Estimates, from a fitted model

ML-estimated band gap energy [electronvolts]:
CsCu3S5Sr2 = 1.0
Gd0.97Nd0.03ScO3 = 5.8
MnCu2Sn0.41Ge0.59S4 [I-4] = 1.9
FMn2N = 3.2
Ba3Ge3S20Sc6Se2 = 2.2
Br2Cl4Rb2Te = 2.3
RbCe0.04Tb0.96Se2 = 2.9
Li0.1Zn0.9Ge1.21Ga0.79N3 = 3.2
Rb1.96K0.04SnI6 = 1.4
BaH2N1.4Br0.6O5 = 4.1
Rb3Sb0.2Bi1.8Cl9 = 2.9
AgBaFS = 2.8
Ba4.3Sr0.7LaO6 = 3.9
Na0.8Cs0.2InTe2 [R-3m] = 1.7
Ge3InNaSe8 = 2.2
CuP15 [P-1] = 1.3